Estimates, from a fitted model

Each compound, then its ML-estimated enthalpy of formation [eV per atom]
TaBiS4, -0.71
TaNS0.02, -1.2
RbP3, -0.33
LiLuRb2Cl6, -2.4
CaNiGe1.9Se0.1O6, -2.1
Sc3Ir, -0.68
Mg2Tl2O5, -1.8
ScIO, -2.8
NiSnSe3, -0.41
FeH2SeO5, -1.1
MnIn, -0.02
Cs2EuCl6, -2.2
Li4P2CrH2O11, -2.2
K8SiSe6, -1.3
Ru3In, 0.11
Li0.75In1.25, -0.27
Mg6Ta2Zn7N12, -0.76
MoC, -0.19
H3AlN2, -0.64
LiPbO [#139], -1.3
Sn3P2Br12, -0.64
Na2CuBr4, -1.3
ScFe3 [Pm-3m], -0.17
Lu2ScS2F5, -3.6
Li17W4, 0.16
Mn3Re2TeH10O17, -1.4
Sb0.76Bi0.24SI, -0.34
Sr3P2, -1.2
PrNO4 [#62], -1.8
Gd5Sn4, -0.8
BeSb, -0.03
Zr6Au5, -0.57